Values estimated by a neural network for possibly hypothetical materials (not calculations).

- (Na,Mg)Ox-inserted amorphous SiO2/HfO2 (inserted cations: 75% Na, 25% Mg): ML-r2SCAN meta-GGA (remark: a learned potential made the glass; this method failed a lab check; the HfO2 is largely crystalline) threshold voltage shift -1.325 V
- (Pa,V)Ox-inserted amorphous SiO2/HfO2 (inserted cations: 75% Pa, 25% V): ML-r2SCAN meta-GGA (remark: a learned potential made the glass; this method failed a lab check; the HfO2 is largely crystalline) threshold voltage shift -0.258 V
- amorphous SiO2/HfO2 with an oxide layer of 50% Ga and 50% Ho: ML-r2SCAN meta-GGA (remark: a learned potential made the glass; this method failed a lab check; the HfO2 is largely crystalline) threshold voltage shift -0.146 V
- (Ho,Dy)Ox-inserted amorphous SiO2/HfO2 (inserted cations: 75% Ho, 25% Dy): ML-r2SCAN meta-GGA (remark: a learned potential made the glass; this method failed a lab check; the HfO2 is largely crystalline) threshold voltage shift -0.352 V